ML estimates for materials that may not exist (not first-principles results):

Compound	Space group	Functional	Plasma energy in r2SCAN [eV]
KNi₂	P6₃/mmc	ML-r2SCAN	3.35